Formula; Symmetry; Theory; Elastic stiffness C11 [GPa]
Zr2RhPt7; Immm, orthorhombic; ML-r2SCAN; 342